ML estimates (not calculations):

Task: estimate the ML-r2SCAN shifted to the HSE06 gap result for monoclinic ZnZrWO6 in C2/m, No. 12.
Answer: 589 nm birefringence 0.12

Task: estimate the ML-r2SCAN shifted to the HSE06 gap result for orthorhombic ZnBi2 in Pna21, No. 33.
Answer: 589 nm birefringence 0.4

Task: estimate the ML-r2SCAN shifted to the HSE06 gap result for C4H6N4O4 in P-1.
Answer: 589 nm birefringence 0.6

Task: estimate the ML-r2SCAN shifted to the HSE06 gap result for DyZnSbO in P4/nmm.
Answer: 589 nm birefringence 0.3

Q: What does ML-r2SCAN shifted to the HSE06 gap give for tetragonal BeAs2 in P43212, No. 96?
A: The 589 nm birefringence is 0.14.

Task: estimate the ML-r2SCAN+rVV10 shifted to the HSE06 gap result for triclinic Tl2ZnCaF6 in P1, No. 1.
Answer: 589 nm birefringence 0.021

Task: estimate the ML-r2SCAN+rVV10 shifted to the HSE06 gap result for tetragonal CaSb2O6 in P42/mnm, No. 136.
Answer: 589 nm birefringence 0.07

Task: estimate the ML-r2SCAN shifted to the HSE06 gap result for BaSc2In2O7 in P42/mnm.
Answer: 589 nm birefringence 0.015